{"formula": "Sr3InPt4Rh4", "sg": "No. 160", "xc": "ML-r²SCAN", "elastic constant C12 [GPa]": 101}
{"formula": "Lu2RhCoIr2In2", "sg": "No. 115", "xc": "ML-r²SCAN", "elastic constant C12 [GPa]": 87}